Values estimated by a neural network for known or invented materials (not simulated directly).

ML-r²SCAN+rVV10 with HSE06 band edges run on Pd(001)/orthorhombic perovskite-structured NaTaO3(010) stack finished: barrier height ΦBn = 0.9 eV
ML-r2SCAN run on CrThN2 (space group R-3m) finished: predicted electronic band gap = 0.0 eV
ML-r²SCAN with hybrid band edges run on amorphous MgSiO3 on top of Ge7Sn (remark: a learned potential made the glass; this method failed a lab check) finished: conduction-edge offset (MgSiO3 relative to Ge7Sn) = 3.9 eV
ML-r²SCAN+rVV10 run on amorphous B57Zn43 oxide (remark: a learned potential made the glass) finished: material density = 3.6 g/cm^3
ML-r2SCAN run on monoclinic Ca2Ga5Ge(10-1) surface (space group Pm) finished: specific surface energy = 0.7 J/m2
ML-r²SCAN+rVV10 with HSE06 band edges run on monolayer SnO on ZrC(100) (remark: this method failed a lab check) finished: barrier height ΦBn = 1.8 eV
ML-r²SCAN+rVV10 run on hafnium lanthanum oxynitride glass (Hf0.82La0.18O1.77N0.093) (remark: a learned potential made the glass) finished: formation energy = -3.7 eV atom⁻¹
ML-r²SCAN+rVV10 run on rhombohedral Ag6F3Ge4Ga3P12 (space group R3) finished: predicted electronic band gap = 0.5 eV